Machine-learning estimates, not calculations

{"compound": "hafnium oxide", "space_group": "Pca2₁", "system": "Br_O-W_Hf associate", "method": "ML-DFT-HSE06", "binding energy (positive if they attract) (Br_O(+1) + W_Hf(-3) → Br_O–W_Hf(-2)) [eV]": 1.62}
{"compound": "IGZO", "space_group": "P2/m", "system": "N_O-P_Ga associate, an ordered alloy", "method": "ML-estimated DFT-HSE06", "binding energy (positive if they attract) (N_O(0) + P_Ga(+2) → N_O–P_Ga(+2)) [eV]": 0.09}